C3Pb2Ta6 [#12], pair of Pb_Ta and Ta_Pb antisite defects, charge: 0 | ML-DFT-r2SCAN | formation energy of a pair of neighbouring anti-site defects: 4.49 eV
La₄Sm₂ScNi₂Ge₄ [Fmm2, No. 42], Ge/Sm site exchange, charge: 0 | ML-DFT-r2SCAN | formation energy of a pair of neighbouring anti-site defects: 2.95 eV
Ti-Mo compound TiMo15 [#65], pair of Mo_Ti and Ti_Mo antisite defects, charge: 0 | ML-DFT-r2SCAN | formation energy of a pair of neighbouring anti-site defects: 0.04 eV
yttrium gallium oxide YGaO3 [#62], pair of Ga_Y and Y_Ga antisite defects, charge: 0 | ML-DFT-r2SCAN | formation energy of a pair of neighbouring anti-site defects: 2.90 eV
Zn-Cr-Ga compound Zn2CrGa [#225], pair of Zn_Cr and Cr_Zn antisite defects, charge: 0 | ML-DFT-r2SCAN | formation energy of a pair of neighbouring anti-site defects: 0.42 eV
Ca-Pd compound CaPd [#63], pair of Ca_Pd and Pd_Ca antisite defects, charge: 0 | ML-DFT-r2SCAN | formation energy of a pair of neighbouring anti-site defects: 3.02 eV
yttrium vanadium oxide YV2O4 [#11], Y–V exchange defect, charge: 0 | ML-r2SCAN+U | formation energy of a pair of neighbouring anti-site defects: 2.59 eV
nickel selenide Ni3Se2 [#155], pair of Ni_Se and Se_Ni antisite defects, charge: 0 | ML-DFT-r2SCAN | formation energy of a pair of neighbouring anti-site defects: 4.77 eV